Machine-learning estimates, not calculations

[surrogate r²SCAN+rVV10] cubic ScS(100) deposited on cubic Cu(111): separation work = 1.6 J m-2
[surrogate r²SCAN+rVV10] cubic PbSe(110) deposited on cubic C(111): separation work = 1.7 J m-2
[surrogate r²SCAN+rVV10] I4/mcm Ta2Si(112) on P6322 BaAl2O4(0001) (remark: this method failed a lab check: work of separation): separation work = 2.1 J m-2
[surrogate r²SCAN+rVV10] trigonal Ac2O3(0001) deposited on cubic MgS(100): separation work = 1.3 J m-2